Machine-learning estimates for possibly hypothetical materials (not simulated directly)

crystal  space group  system  method  lattice component of thermal diffusivity [mm²/s]
Sr2Hf3O8  C2/m  at 300 K  ML-r2SCAN meta-GGA  3.3